At the ML-r2SCAN+U level, Ca2CrSbO6 [P21/m, monoclinic] shows a B0 of 174 GPa.
According to ML-r2SCAN+rVV10 with HSE06 band edges, monolayer MoS2 on TaN(100) (remark: this method failed a lab check) has an n-type SBH of 0.38 eV.